Estimated by a model fitted to DFT

Formula & System & Functional & Energy released by the reaction La_Hf(-1) + O_i(0) → La_Hf–O_i(-1) [eV] \\
\hline
monoclinic HfO2 & single O interstitial and substitutional La on the Hf site on neighbouring sites & estimated HSE06 & 0.58 \\